Estimates, from a fitted model

For each compound: ML-estimated index n; ML-estimated band gap [electron volts]; ML-estimated bulk modulus [gigapascals]
O3PrY: 2.07, 5.3, 149
YbKBa2CaF10: 1.43, 5.3, 58
LiAlS2 (lithium aluminum sulfide): 2.05, 4.8, 50
Fe0.15Ga1.85O3 (iron gallium oxide): 1.97, 4.0, 197
Rb(TiF4)F: 1.49, 5.6, 23.4
N2H8PdCl6: 1.77, 2.5, 14.5
Nd3Fe4.9Mn0.1O12: 2.25, 1.8, 153
Au2HgI4: 2.55, 2.1, 15.7
BiSeBr0.05Cl0.95: 3.08, 1.5, 29.5
CaH4SeO6: 1.56, 5.6, 40.0
ZrMo1.6S0.4O8 (Pmn2_1): 1.84, 3.4, 51
Pb0.589Ca0.0234Cd0.2686Sr0.119F2: 1.70, 5.4, 63
K2Co2Mo3O12: 1.85, 2.4, 31.7
SeW2O3: 3.07, 1.3, 130
CrTeN3F: 2.57, 1.8, 28.0
(PH4)2SnBr6: 1.90, 3.2, 9.9
BeScSiO4(OH): 1.75, 6.6, 131
Cd3Na5H12Cl11O14: 1.62, 4.5, 20.9
K2Mg2Se3O12: 1.60, 5.1, 41.6
Na6Se2ClO8F (Fm-3m): 1.48, 5.2, 37.7
SrFe2Si2O8: 1.82, 2.6, 91
Ag5Se2Cl: 2.71, 1.1, 50.1
CuGa0.94In0.06S2 (I-42d): 2.65, 2.4, 89
NaSrHo3Si2O10: 1.79, 6.2, 130
Ca3Ti3Fe2O12 (calcium titanium iron oxide): 2.26, 2.1, 164
Li4TaNO3: 1.98, 3.9, 92
Rb2Ca2Mo3O12 (rubidium calcium molybdenum oxide): 1.69, 4.1, 28.0
Si0.3944Cd0.5916Te0.755As0.259: 3.48, 1.2, 36.3
Sb3Se4F: 3.92, 1.3, 27.6
Zn2CO4: 1.73, 5.0, 101
MgNi3Cl8 (magnesium nickel chloride): 1.87, 3.4, 25.3
Ba2CuGe2O6Cl2: 1.75, 2.8, 56